Estimates, from a fitted model

Table. ML-estimated work function [eV].
Ce0.3Ti0.7: 3.03
BaLa2Se4: 3.73
Na6PbSe4 (P63mc, hexagonal): 3.88
Bi0.07TlSb0.93Te2: 4.74
Ta4.15Nb0.85Si3: 4.40
ZrS0.28Se1.72: 5.31
RbCdH3: 3.39
Rb2OsRu3Br15: 5.12
Cr0.75Mo0.25: 4.49
InP0.01As0.99: 4.55
BaCdSe2 (I-42d, tetragonal): 4.48
Ti0.96Mo0.04: 4.18
ZrS1.47Te0.53: 5.20
Ho6CoO2: 3.09
CH6NTeCl0.6Br2.4: 4.97
La0.4Pd0.6O6 (Pm-3m, cubic): 5.90